Neural-network predictions for materials that may not exist (not calculations)

When Ga3 Sr2 Zn5 [P-4m2, no. 115] is calculated with ML-r²SCAN, the plasma frequency is 5.39 eV. When Ba2 Pd1(201) surface [Cmce, no. 64] is calculated with ML-r²SCAN, the work function φ is 2.32 eV. When Al1 Mo2 Na1 O8 [P-3m1, no. 164] is calculated with ML-r²SCAN, the static k value is 6.9. We ran ML-r²SCAN on Ba1 Cs1 F10 Lu1 Na1 [P1, no. 1] and found that its E_f is -3.09 eV per atom. When In0.3125Al0.6875P/Si0.78125Ge0.21875 on Ge(110) is calculated with ML-HSE06 + SOC (remark: this method failed a lab check), the valence band offset ΔEv (positive if lower in Si0.78125Ge0.21875) is -0.84 eV. When Hf–La–Al–Ti–O glass (19.2 at.% Hf, 9.6 at.% La, 3.9 at.% Al, 2.8 at.% Ti and 64.4 at.% O) is calculated with ML-r2SCAN with HSE06's shift (remark: a learned potential made the glass; this method failed a lab check), the predicted optical band gap (Tauc) is 4.63 eV. We ran ML-r²SCAN on LiMo2AsO8 [C2/c] and found that its high-frequency dielectric constant ε∞ is 4.76. When Ta–Si–Ti–O glass (19.3 at.% Ta, 8.7 at.% Si, 2.1 at.% Ti and 69.9 at.% O) is calculated with ML-r2SCAN+rVV10 (remark: a learned potential made the glass), the mass density (ρ) is 5.78 g cm⁻³. We ran ML-RPBE on the (01-11) surface of Ni2Au [P-3] and found that its E_ads(O) from RPBE is 0.71 eV. When SiAsTeS glass (atomic ratio Si:As:Te:S = 7:8:19:66) is calculated with ML-HSE (remark: a learned potential made the glass), the predicted band gap excluding tail states is 2.14 eV. When tantalum pentoxide (110) (B-type pentoxide type) covered by nickel (111) is calculated with ML-r2SCAN+rVV10 (remark: this method failed a lab check), the work of separation is 1.39 J/m². When Ag1 F5 Mg2 [Cmcm, no. 63] is calculated with ML-r²SCAN, the predicted bandgap energy is 2.76 eV. We ran ML-r²SCAN on Gd1 In2 O4(21-30) surface [P63cm, no. 185] and found that its ionization potential (IP) is 4.74 eV. When a film of crystalline Ag3Ta on alumina is calculated with ML-r²SCAN (remark: a learned potential made the glass), the unrelaxed work of adhesion is 1.50 J/m². We ran ML-r²SCAN on Mn1 Pt2 Ta1 [P4/mmm, no. 123] and found that its shear modulus μ is 120 GPa. We ran ML-r2SCAN with HSE06 band edges on a vacant rubidium site in As2 K3 Na2 Rb1 [P3m1, no. 156] (at the chemical potential limit most favorable to the defect) (remark: further charges may be stable) and found that its formation energy for EF in the middle of the band gap is 0.50 eV.